# Learned estimates of DFT results for real and hypothetical materials

We ran ML-HSE06 on the (10-10) surface plane of NiCN2 [P63/mmc] (from the bulk band edges) and found that its VBM depth below vacuum is 6.62 eV.

When the (0001) surface of MgCdTe4 [R-3] (from the bulk band edges) is calculated with ML-HSE06, the VBM depth below vacuum is 5.36 eV.

We ran ML-HSE06 on the (0001) surface plane of KNaGa2O(BO3)2 [P-31c] (from the bulk band edges) and found that its VBM depth below vacuum is 6.02 eV.

We ran ML-r2SCAN on the (10-10) surface plane of BaSi4O9 [P-6] (from the bulk band edges) and found that its VBM depth below vacuum is 7.68 eV.